| Crystal | Space group | Case | Theory | Remark | Result |
|---|---|---|---|---|---|
| CuGaSeS | I212121, no. 24 | K_{Ga} defect | an ML model of the study of a defect (r2SCAN, against HSE06's band edges) | further charges may be stable | mid-gap defect formation energy in the most favourable chemical-potential limit 2.7 eV |
| PdS | P42/m | interstitial H | an ML model of the study of a defect (r2SCAN, against HSE06's band edges) | further charges may be stable | mid-gap defect formation energy in the most favourable chemical-potential limit 0.3 eV |
| ErMoO4Cl | C2/m | Mg on Er's site, in the growth that favours it most | ML-r2SCAN with HSE06 band edges | further charges may be stable | energy of defect formation with the Fermi level at the gap centre 1.4 eV |
| InP | F-43m, no. 216 | Sn_{In} defect | an ML model of the study of a defect (r2SCAN+rVV10, against HSE06's band edges) | further charges may be stable | mid-gap defect formation energy in the most favourable chemical-potential limit -0.1 eV |